Estimated by a model fitted to DFT

[ML-predicted r²SCAN+rVV10] Al₃Sc (111)–ScB₂ (101̄1) interface (remark: this method has passed no lab check, and failed one on pairs that react): work of separation (WoS) = 2.5 J m-2
[ML-predicted r²SCAN+rVV10] P63/mmc Cr2AlC(0001) on P-421m AgYTe2(101) (remark: this method failed a lab check: work of separation): work of interfacial separation = 2.2 J m-2
[ML-predicted r²SCAN+rVV10] LaRh (010) [Cmcm]/ScNi₂ (111) [Fd3̄m] interface: work of interfacial separation = 2.7 J m-2
[ML-predicted r²SCAN+rVV10] Ni (111) [Fm3̄m]/Nb₂C (100) [Pnma] interface: work of interfacial separation = 3.6 J m-2
[ML-predicted r²SCAN+rVV10] NiSb₂ (110) [Pnnm]/ZrO₂ (001) [P4₂/nmc] interface (remark: this method failed a lab check: work of separation): work of interfacial separation = 0.8 J m-2
[ML-predicted r²SCAN+rVV10] PtSi (100) [Pnma]/Pr₂O₂Te (101) [I4/mmm] interface (remark: this method failed a lab check: work of separation): work of interfacial separation = 1.4 J m-2
[ML-predicted r²SCAN+rVV10] HfSi (001) [Pnma]/Pt (100) [Fm3̄m] interface: work of interfacial separation = 5 J m-2
[ML-predicted r²SCAN+rVV10] K (110) [Im3̄m]/Y₂SiO₅ (201̄) [C2/c] interface (remark: this method failed a lab check: work of separation): work of interfacial separation = 0.5 J m-2
[ML-predicted r²SCAN+rVV10] PtGe₂ (010) [Pnnm]/Sr₃Sn₂O₇ (100) [Cmcm] interface (remark: this method failed a lab check: work of separation): work of interfacial separation = 0.9 J m-2
[ML-predicted r²SCAN+rVV10] Cu₂CdSiTe₄ (103) [I4̄2m]/Li₂PdO₂ (001) [Immm] interface: work of interfacial separation = 0.4 J m-2
[ML-predicted r²SCAN+rVV10] SnS₂ (0001) [P3̄m1]/HfPdSn (110) [F4̄3m] interface: work of interfacial separation = 1.8 J m-2
[ML-predicted r²SCAN+rVV10] Nd₂O₃ (0001) [P3̄m1]/Si₃N₄ (0001) [P6₃/m] interface: work of interfacial separation = 3 J m-2